Surrogate-model predictions

surrogate HSE06 gives the first-neighbour pair formed by W occupying one Hf site and C occupying one O site in monoclinic HfO2 in P21/c (remark: shallow levels aren't counted) an energy of the +6/+4 transition above the valence band top of 2.02 eV. estimated HSE06 gives a nearest-neighbor pair of P at an O site and N in place of one O atom in θ-Al2O3 (remark: shallow levels aren't counted) a ε(+3/+2) referenced to the valence band edge of 1.06 eV.